Surrogate-model predictions

Crystal & Symmetry & Case & Theory & Remark & Result \\
\hline
alpha-quartz SiO2 & - & Nb on Si's site next to interstitial Na & ML-HSE06 & - & defect-pair binding energy for Nb_Si(-1) + Na_i(+1) → Nb_Si–Na_i(0) 1.67 eV \\
ZB InP & - & K_i interstitial beside a La atom occupying an In site & ML-estimated HSE06 & - & complex binding energy for total charge +1 0.08 eV \\
w-AlN & - & one P atom in place of a host N atom directly beside Mo substituting for Al & surrogate HSE06 & - & association energy for Mo_Al(+2) + P_N(0) → Mo_Al–P_N(+2) 0.72 eV \\
wurtzite GaN & P63mc & S_N substitutional defect adjacent to one Mn atom in place of a host Ga atom & ML-estimated HSE06 & - & energy lowering upon pairing, Mn_Ga(0) + S_N(+1) → Mn_Ga–S_N(+1) 0.48 eV \\
β-Si3N4 & - & C_Si-Zr_Si complex & estimated HSE06 & - & pair binding energy at total charge -4 1.23 eV \\
monoclinic ZrO2 & - & nearest-neighbor pair of substitutional W on the Zr sublattice and I substituting for O & surrogate HSE06 & - & pair binding energy for a Fermi level at mid-gap -0.07 eV \\
monoclinic HfO2 & - & Fe on Hf's site next to Y on Hf's site & ML-estimated HSE06 & shallow levels aren't counted & transition level above valence band (-1/-2) 1.48 eV \\
h-BN & - & V_N-Cr_i pair & estimated HSE06 & - & binding energy with the Fermi level at mid-gap 2.76 eV \\